Predictions of a model fitted to DFT for real and hypothetical materials (not first-principles results).

At the ML-r2SCAN+rVV10 level, monolayer GaTe on NbN(100) shows a unrelaxed work of separation of 0.9 J/m².

At the ML-r2SCAN+rVV10 level, the Tl (10-10)/single-layer HfS2 contact shows a unrelaxed work of separation of 0.5 J/m².

At the ML-r2SCAN+rVV10 level, the Bi (0001)/single-layer GeSe contact shows a unrelaxed work of separation of 0.4 J/m².

At the ML-r2SCAN+rVV10 level, monolayer MoSSe (Se side down) on Nb2CS2 shows a unrelaxed work of separation of 0.4 J/m².

According to ML-r2SCAN+rVV10, the TiS2/single-layer Bi2Te3 contact has a unrelaxed work of separation of 0.3 J/m².

According to ML-r2SCAN+rVV10, the Pd (111)/single-layer h-BN contact has a unrelaxed work of separation of 0.5 J/m².

At the ML-r2SCAN+rVV10 level, monolayer α-In2Se3 (tetrahedral In down) on NiSi2(110) shows a unrelaxed work of separation of 0.3 J/m².

At the ML-r2SCAN+rVV10 level, the Pd (111)/single-layer Bi2Se3 contact shows a unrelaxed work of separation of 1.6 J/m².